However they are worded, all statements below give machine-learned estimates of the named method's results, not calculations or measurements. Some random noise has been added.

For a pair of adjacent defects in GaSb comprising Br at a site normally held by Sb and substitutional Br on the Sb site, we find the ML-HSE06 binding energy (energy released when two neutral defects form a neutral pair) to be about 0.40 eV.
The ML-HSE06 number for the neutral complex binding energy of zinc-blende GaSb with Ni substituting for Ga sitting right next to a vacant Sb site is about 1.1 eV.
With ML-r2SCAN+rVV10, the work of adhesion (energy per area to part the interface into relaxed surfaces, leaving the impurity where the energy is lower) for Cu(111) in contact with tetragonal zirconia-type ZrO2(101) across an interface containing 6.6 atoms of O per square nanometre (remark: this method failed a lab check: a work of adhesion's change between two substrates) is 1.51 J/m².
With exchange and correlation described by ML-HSE06, the pair binding energy (neutral charge states, negative if unbound) for a pair of adjacent defects in monolayer WS2 comprising C occupying one S site and an adsorbed Ag atom is about 2.7 eV.
With ML-r2SCAN+rVV10, the impurity-modified work of separation for the interface between Ag(111) and TiN(001) (rock salt structure) containing 5.1 atoms of S per square nanometre (remark: this method has passed no lab check, and failed one on pairs that react) is 1.7 J/m2.
The ML-r2SCAN functional places the interfacial work of separation (both surfaces relaxed, impurity retained by the one that binds it more strongly) for the W(110)/WSi2(101) (molybdenum disilicide structure) interface after the addition of 1.4e15 Mn atoms per square centimetre (remark: not checked against measurements) at 4.7 J/m².
Based on ML-r2SCAN, the relaxed work of adhesion for Fe(110) deposited over C at a coverage of 1/2 ML on rock salt-type NaCl(110) (remark: not checked against measurements) is estimated at 0.5 J/m2.
Going by ML-r2SCAN, the best-site segregation energy (interface minus semiconductor interior) for interstitial Au at the buried interface of Sc3Si5-covered Si(001) (remark: an idealized interface) should be -2.0 eV.
The entry for the Ag_i defect at the interface of IrSi on Si(110) (remark: an idealized interface) records the ML-r2SCAN minimum segregation energy (interface minus semiconductor interior, at the most favourable site) as about -2.1 eV.
Modelling an extra Au atom between lattice sites in the interfacial region of Eu/Ge(001) (remark: an idealized interface) with ML-r2SCAN, one finds that the segregation energy per dopant atom is about -3.2 eV.
